Surrogate-model predictions for known or invented materials

[ML-r2SCAN with HSE06 band edges] CaBi₂O₄ (No. 15), Ni-on-Ca substitution, at the chemical potential limit most favorable to the defect (remark: further charges may be stable): defect formation energy E^f for a mid-gap Fermi level = 0.6 eV
[ML-r2SCAN with HSE06 band edges] MgAlSi₂O₆ (No. 15), Al-on-Mg antisite defect, at the chemical potential limit most favorable to the defect (remark: further charges may be stable): defect formation energy E^f for a mid-gap Fermi level = 1.5 eV
[ML-r2SCAN with HSE06 band edges] Mg₃Nb₆O₁₁ (No. 164), Cl-on-O substitution, at the chemical potential limit most favorable to the defect (remark: further charges may be stable): defect formation energy E^f for a mid-gap Fermi level = 1.3 eV
[an ML model of the study of a defect (r2SCAN, against HSE06's band edges)] K₅AuO₂Br₂ (No. 55), interstitial As (remark: further charges may be stable): defect formation energy for a midgap Fermi level, minimized over the allowed atomic chemical potentials = 4.3 eV
[ML-r2SCAN+rVV10 with HSE06 band edges] CdGaSbSe (No. 160), I-on-Se substitution, at the chemical potential limit most favorable to the defect (remark: further charges may be stable): defect formation energy E^f for a mid-gap Fermi level = 0.6 eV
[ML-r2SCAN+rVV10 with HSE06 band edges] Al3Ga9As8P4 (Cmcm), Hf on Ga's site, in the growth that favours it most (remark: further charges may be stable): defect formation energy E^f for a mid-gap Fermi level = 2.1 eV
[ML-r2SCAN with HSE06 band edges] BaZrO3 (I4/mcm), V on Zr's site, in the growth that favours it most (remark: further charges may be stable): defect formation energy E^f for a mid-gap Fermi level = 0.7 eV
[an ML model of the study of a defect (r2SCAN+rVV10, against HSE06's band edges)] lead monoxide (PbO) (No. 57), vanadium-on-Pb substitution (remark: further charges may be stable): defect formation energy for a midgap Fermi level, minimized over the allowed atomic chemical potentials = 1.4 eV
[an ML model of the study of a defect (r2SCAN, against HSE06's band edges, with one trapped carrier's self-interaction removed)] dimagnesium silicate (Mg₂SiO₄) (No. 74), Al-on-Si substitution (remark: further charges may be stable): defect formation energy for a midgap Fermi level, minimized over the allowed atomic chemical potentials = -0.3 eV
[an ML model of the study of a defect (r2SCAN+rVV10, against HSE06's band edges)] Bi2OS2 (P4/nmm), interstitial In (remark: further charges may be stable): defect formation energy for a midgap Fermi level, minimized over the allowed atomic chemical potentials = 1.6 eV
[ML-r2SCAN with HSE06 band edges] TiMn2O4 (Imma), interstitial Ti, in the growth that favours it most (remark: further charges may be stable): defect formation energy E^f for a mid-gap Fermi level = 0.8 eV
[ML-r2SCAN with HSE06 band edges] Hf₃TiO₈ (No. 121), Al-on-Hf substitution, at the chemical potential limit most favorable to the defect (remark: further charges may be stable): defect formation energy E^f for a mid-gap Fermi level = 0.5 eV